Predictions of a model fitted to DFT for possibly hypothetical materials

Task: estimate the ML-r²SCAN result for Mg3TeSeS (P1, No. 1).
Answer: electronic permittivity by r2SCAN 4.39

Task: estimate the ML-r2SCAN+rVV10 result for Cm B4C(010) on F-43m ZnS(110) (remark: this method failed a lab check).
Answer: work of separation 1.98 J/m²

Task: estimate the ML-r²SCAN result for Co2Ni6Cu3 (R-3m).
Answer: plasma frequency 6.34 eV

Task: estimate the ML-r²SCAN result for La2Bi2Ti3O12 (I4/mmm, No. 139).
Answer: hole mass 2.30 m_e

Q: What does ML-r2SCAN on a learned potential's paths give for scandium diffusion via vacancies in Sc5Si4C3 (P6_3/mcm, No. 193) (path: the easiest)?
A: The migration barrier is 2.21 eV.

Task: estimate the ML-HSE06, on the structure from r2SCAN+rVV10 result for Cs2PdS2 (Immm, No. 71).
Answer: electronic permittivity in HSE06 5.01

Q: What does ML-r²SCAN give for the (210) surface of Cu3Al (Fm-3m)?
A: The work function is 4.53 eV.

Q: What does an ML model of a learned potential give for SiO2-La2O3-Y2O3 glass (molar ratio 71:18.1:11)?
A: The density is 4.06 g/cm³.

Q: What does an ML model of a dielectric-dependent hybrid+SOC give for the β-Al0.75Ga1.25O3/β-In0.25Ga1.75O3 heterojunction, pseudomorphic on β-In0.25Ga1.75O3(001) (remark: this method failed a lab check)?
A: The electron barrier from the first layer into the second is -0.72 eV.

Q: What does ML-r2SCAN+rVV10 give for B6P(10-11) [R-3m] deposited on PdCoO2(01-12) [R-3m] (remark: this method failed a lab check)?
A: The work of separation is 2.75 J/m².

Q: What does ML-r2SCAN and r2SCAN+rVV10 give for BaMgTe2 (I4/mcm, No. 140)?
A: The electronic permittivity is 6.18.

Q: What does ML-HSE06+SOC give for the In0.4375Ga0.5625As/In0.5Al0.5P heterojunction, pseudomorphic on AlAs0.3125Sb0.6875(001) (remark: this method failed a lab check)?
A: The hole barrier from the first layer into the second is 0.52 eV.

Q: What does ML-HSE give for Ba4LiPu2Cu3O13 (P3m1, No. 156)?
A: The electronic permittivity is 5.38.

Task: estimate the ML-GGA-PBEsol result for LaNi9O4(001) surface (I4/mcm, No. 140).
Answer: work function 4.02 eV

Task: estimate the ML-r²SCAN result for a neutral N vacancy in Hf5TiN5 (C2/m) (N-rich).
Answer: defect formation energy 3.52 eV

Q: What does ML-r²SCAN give for a neutral selenium vacancy in KScSe2 (P6_3/mmc, No. 194) (Se-rich limit)?
A: The defect formation energy is 4.57 eV.

Q: What does ML-r²SCAN give for ZnGaNOF6 (Pnma, No. 62)?
A: The static permittivity is 6.26.

Q: What does ML-r2SCAN+rVV10 give for amorphous Sb21Si8Se71 (remark: a learned potential made the glass)?
A: The formation energy is -0.16 eV/atom.

Task: estimate the ML-r2SCAN+rVV10 result for Cs3Pt6Tl2Pb2Sn2 (P-3m1, No. 164).
Answer: shear modulus 11.9 GPa

Q: What does ML-r²SCAN give for Mn9Zn3Ni4O16 (P-3m1, No. 164)?
A: The mean electron mass is 0.36 electron masses.

Task: estimate the ML-r2SCAN+rVV10 and HSE06 result for C3H3F3N4 (P2_1/c, No. 14).
Answer: static permittivity 3.62

Q: What does ML-r2SCAN+rVV10 give for Na3P(10-11) [P6_3/mmc] deposited on CsS(101) [Immm] (remark: this method failed a lab check)?
A: The work of separation is 0.53 J/m².

Task: estimate the ML-r²SCAN result for the (0001) surface of Pt5Cu3 (R-3m).
Answer: work function 5.69 eV

Task: estimate the ML-r2SCAN+U result for Bi5Nb4Ta2O26 (P-1, No. 2).
Answer: predicted band gap 0.11 eV